Estimated by a model fitted to DFT

ML-estimated HSE06 predicts that a C_i interstitial paired with a manganese interstitial in C (space group Fd-3m) (remark: shallow levels aren't counted) has a +2/+1 thermodynamic level (from VBM) of 0.64 eV. ML-estimated HSE06 gives C on N's site next to interstitial Cr in wurtzite AlN a pair binding energy at total charge +2 of 1.96 eV. ML-predicted HSE06 gives the nearest-neighbour configuration of Sn occupying one In site and the Zr_In substitutional defect in zinc-blende InP a neutral complex dissociation energy of -0.28 eV. estimated HSE06 predicts that the P_Se-N_i pair in 2H-WSe2 (space group P63/mmc) has a binding energy (positive if they attract) (P_Se(-1) + N_i(+2) → P_Se–N_i(+1)) of 1.62 eV. ML-HSE06 gives the nearest-neighbour configuration of a vacancy on the Hf sublattice and As substituting for O in m-HfO2 (remark: shallow levels aren't counted) a position of the -1/-2 level above the VBM of 3.26 eV. ML-predicted HSE06 gives Fe on In's site next to interstitial N in bixbyite In2O3 (space group Ia-3) (remark: shallow levels aren't counted) a transition level below conduction band (+3/+2) of 2.56 eV. surrogate HSE06 gives the first-neighbour pair formed by the Ti_B substitutional defect and a single Al atom replacing B in bulk hexagonal BN a binding energy of the neutral pair of 0.33 eV. ML-HSE predicts that Cd on Si's site next to vanadium (V, which isn't a vacancy) on Si's site in 4H-SiC (space group P63mc) has a binding energy (EF at midgap, positive means attraction) of 0.81 eV. estimated HSE06 gives Ca on the Si sublattice in the first coordination shell of the Ge_Si substitutional defect in α-quartz SiO2 (remark: shallow levels aren't counted) a ε(+1/0) measured down from the conduction band edge of 6.59 eV. estimated HSE06 predicts that W on the Sn sublattice and a vacancy left by a missing Sn atom side by side in alpha-SnO (space group P4/nmm) has an energy gain upon W_Sn(+2) + v_Sn(-2) → W_Sn–v_Sn(0) of 1.24 eV. surrogate HSE06 predicts that F on the O sublattice immediately neighbouring interstitial Cl in monoclinic ZrO2 (space group P21/c) (remark: shallow levels aren't counted) has a E(+2/+1) − E_VBM of 2.16 eV. ML-HSE06 gives an O vacancy paired with a C atom at an interstitial site in wurtzite BeO (remark: shallow levels aren't counted) a position of the +1/0 level above the VBM of 4.92 eV. ML-estimated r2SCAN gives interstitial Hf atoms, q = +1 in zinc-blende BAs a migration enthalpy of 2.98 eV. surrogate HSE06 gives B on Ga's site next to interstitial Co in α-GaN a binding energy for E_F pinned at the valence band's top of 1.34 eV. ML-estimated HSE06 predicts that Mg occupying one Si site immediately neighbouring Ag on the Si sublattice in β-Si3N4 has a fixed-charge binding energy for Ag_Si(-2) + Mg_Si(-2) → Ag_Si–Mg_Si(-4) of -1.44 eV. ML-estimated HSE06 predicts that one P atom in place of a host O atom with an interstitial Mn atom as its nearest neighbour in Si2N2O (space group Cmc21) has a neutral complex dissociation energy of 2.94 eV. ML-predicted r2SCAN predicts that Te migration by the vacancy mechanism in Al2O3 (space group C2/m) (θ-phase, on O's site, paired with a vacancy of O, charge 0) has a rate-limiting migration barrier of 4.16 eV. ML-HSE06 gives Sb substituting for Y as a nearest neighbour of substitutional Na on the Y site in bixbyite Y2O3 a pair binding energy for a Fermi level at the conduction band's bottom of -0.85 eV. surrogate HSE06 gives the Na_Zr-Co_i complex in Hf0.5Zr0.5O2 in hafnia's polar orthorhombic form, with Hf and Zr in alternate (001) planes a charge-conserving binding energy for Na_Zr(-3) + Co_i(-1) → Na_Zr–Co_i(-4) of 0.18 eV. ML-predicted HSE06 predicts that the Li_Ga substitutional defect adjacent to a single C atom replacing As in zinc-blende GaAs (remark: shallow levels aren't counted) has a (0/-1) level measured from the valence band maximum of 0.09 eV. ML-estimated HSE06 gives diffusing Si interstitials with charge +2 in Ge (space group Fd-3m) (diamond-cubic) a migration energy of 1.1 eV. ML-HSE06 predicts that one Co atom in an interstitial position immediately neighbouring the C_i defect in anatase TiO2 has a binding energy, neutral complex from neutral partners of 0.65 eV. ML-estimated HSE06 predicts that the C_i-Mn_i pair in silicon has a complex binding energy with E_F at the valence band's top of 1.4 eV. surrogate HSE06 predicts that the interstitial Cr atom with charge +1 in YF3 (orthorhombic) has a migration barrier of 1.34 eV.